* CuPd(110) coating on rutile-type GeO2(110): ML-r²SCAN+rVV10 (remark: this method failed a lab check) ideal work of separation (W_sep) 1.31 J/m2